ML-r2SCAN+U and HSE06 predicts that Ca2 O6 Ru1 in P1, No. 1 has a maximum piezoelectric strain constant in shear of 17 pC/N. ML-DFT-HSE06 predicts that Ca2 O6 Te1 Zn1 in R3, No. 146 has a predicted lowest direct bandgap including spin-orbit interaction of 4.2 eV.